Surrogate-model predictions

compound  functional  remark  result
P4/mmm Sr₂Nb₅O₉(001)/Pm3̄m Ti₃AlN(100)  ML-estimated r2SCAN+rVV10  -  interface separation energy 3.06 J m-2
P4/nmm WO₃(001)/I4̄ Cu₂ZnSnS₄(001)  ML-estimated r2SCAN+rVV10  -  interface separation energy 0.58 J m-2
Ru(0001) on NaTaO3(010) (orthorhombic perovskite structure)  ML-estimated r2SCAN+rVV10  this method failed a lab check: a work of adhesion's change between two substrates  work of interfacial separation per unit area 0.94 J m-2
Pm3̄m PbTiO₃(100)/P3̄m1 SnSe₂(0001)  ML-estimated r2SCAN+rVV10  -  interface separation energy 0.45 J m-2
Pnnm CaBr₂(010)/F4̄3m SiGe(110)  ML-estimated r2SCAN+rVV10  -  interface separation energy 0.63 J m-2
Cmcm CaTi₂O₄(021)/P6₃/mmc Hf(0001)  ML-estimated r2SCAN+rVV10  -  interface separation energy 3.32 J m-2
Fm3̄m Ir(110)/Fdd2 Sr₃As₄(010)  ML-estimated r2SCAN+rVV10  this method failed a lab check: work of separation  interface separation energy 2.69 J m-2
Fm3̄m ZrB₁₂(111)/Pnma BaCO₃(100)  ML-estimated r2SCAN+rVV10  this method failed a lab check: work of separation  interface separation energy 0.94 J m-2
P63/mmc RhTe(10-10) on P4132 Nb3Al2C(110)  ML-estimated r2SCAN+rVV10  -  interface separation energy 2.8 J m-2
P6₃/mmc Ti(0001)/Fm3̄m Pt(100)  ML-estimated r2SCAN+rVV10  -  interface separation energy 6.68 J m-2
Fm3̄m TaC(100)/Pm3̄m PbTiO₃(100)  ML-estimated r2SCAN+rVV10  this method failed a lab check: work of separation  interface separation energy 1.51 J m-2
Fm3̄m TbTe(100)/Pmmn TaNi₃(001)  ML-estimated r2SCAN+rVV10  -  interface separation energy 2.19 J m-2